Predictions of a model fitted to DFT for real and hypothetical materials.

* Fm-3m Pt(100) on Pnma GdAlO3(001): ML-r2SCAN+rVV10 with HSE06 band edges (remark: this method failed a lab check; 4f levels left out) E_c − E_F at the interface 4.0 eV
* Cu6Sn5(100) [C2/c]/La2O2Te(101) [I4/mmm] interface, fit 2: ML-r2SCAN+rVV10 with HSE06 band edges (remark: this method failed a lab check) E_c − E_F at the interface 1.7 eV
* Cu3Ge(001) [Pmmn]/Gd3BiO3(100) [C2/m] interface: ML-r2SCAN+rVV10 with HSE06 band edges (remark: this method failed a lab check; 4f levels left out) E_c − E_F at the interface 1.0 eV
* Al(100) [Fm-3m]/AlAs(110) [F-43m] interface: ML-r2SCAN+rVV10 with HSE06 band edges (remark: this method failed a lab check) E_c − E_F at the interface 0.8 eV
* HoRh(110) [Pm-3m]/AgYTe2(100) [P-421m] interface: ML-r2SCAN+rVV10 with HSE06 band edges (remark: this method failed a lab check; 4f levels left out) E_c − E_F at the interface 0.7 eV
* NbTe2(10-1) [C2/m]/ZnSnSb2(110) [I-42d] interface: ML-r2SCAN+rVV10 with HSE06 band edges (remark: this method failed a lab check) E_c − E_F at the interface 0.4 eV
* Cmcm Hf3AlN(001) on Pnma SrSnO3(010): ML-r2SCAN+rVV10 with HSE06 band edges (remark: this method failed a lab check) E_c − E_F at the interface -0.3 eV
* Ca(111) [Fm-3m]/RuSi(110) [P213] interface: ML-r2SCAN+rVV10 with HSE06 band edges (remark: this method failed a lab check) E_c − E_F at the interface 0.5 eV